Surrogate-model predictions

rutile SnO2 [P42/mnm], vacancy of Sn next to interstitial C; surrogate HSE06; binding energy (positive means attraction) for EF = Ev + Eg/2 5.08 eV
ferroelectric orthorhombic hafnia, Cu replacing Hf neighboring Sr replacing Hf; ML-HSE06; binding energy (positive means attraction) for (Cu_Hf–Sr_Hf)^{0} formed from Cu_Hf^{0} + Sr_Hf^{0} 1.51 eV
wurtzite beryllia [P63mc], diffusion of interstitial S, q = -2; ML-predicted r2SCAN; migration barrier 2.39 eV
gallium(III) nitride (GaN), C replacing Ga neighboring Cr in an interstitial position; surrogate HSE06 (remark: shallow levels aren't counted); (2+/3+) thermodynamic transition level above the valence band edge 1.26 eV
HfZrO4 [Pc], Na on Hf's site next to Si on Hf's site, an ordered alloy; ML-estimated HSE06; binding energy (positive means attraction) for (Na_Hf–Si_Hf)^{5-} formed from Na_Hf^{3-} + Si_Hf^{2-} -0.42 eV
aluminum arsenide (AlAs), As vacancy neighboring the As vacancy; estimated HSE06; binding energy (positive means attraction) for n-type limit, EF = Ec 0.57 eV
4H-silicon carbide [P63mc], migration of the Y_C–V_C pair, q = +1; surrogate HSE06; migration barrier 4.83 eV
bixbyite indium(III) oxide [Ia-3], Ge replacing In neighboring Cr in an interstitial position; ML-estimated HSE06 (remark: shallow levels aren't counted); (+/2+) thermodynamic transition level above the valence band edge 2.11 eV
bixbyite yttria [Ia-3], diffusion of interstitial Cu, q = -1; ML-estimated HSE06; migration barrier 1.12 eV
monoclinic zirconium dioxide [P21/c], Ca replacing Zr neighboring Mn replacing Zr; ML-HSE06; binding energy (positive means attraction) for (Ca_Zr–Mn_Zr)^{4-} formed from Ca_Zr^{2-} + Mn_Zr^{2-} -0.66 eV
low quartz (silicon dioxide), As replacing O neighboring Ge replacing Si; surrogate HSE06 (remark: shallow levels aren't counted); (3+/4+) thermodynamic transition level above the valence band edge 0.31 eV
tetragonal hafnium orthosilicate (HfSiO4) [I41/amd], Mg replacing Si neighboring Y replacing Hf; surrogate HSE06 (remark: shallow levels aren't counted); (0/+) thermodynamic transition level above the valence band edge 0.48 eV
beta-Ga2O3 [C2/m], P on O's site next to Si on Ga's site; ML-predicted HSE06; binding energy (positive means attraction) for Fermi level at the host's own trapped hole's level -1.34 eV
Si2N2O [Cmc21], Se on O's site next to Te on O's site; ML-predicted HSE06; binding energy (positive means attraction) for (Se_O–Te_O)^{2+} formed from Se_O^{+} + Te_O^{+} 0.45 eV
alpha-aluminum oxide, Sr replacing Al neighboring K in an interstitial position; ML-estimated HSE06; binding energy (positive means attraction) for (Sr_Al–K_i)^{+} formed from Sr_Al^{0} + K_i^{+} 0.47 eV
hexagonal boron nitride, N on the B site neighboring W replacing B; ML-estimated HSE06 (remark: shallow levels aren't counted); (+/2+) thermodynamic transition level above the valence band edge 1.43 eV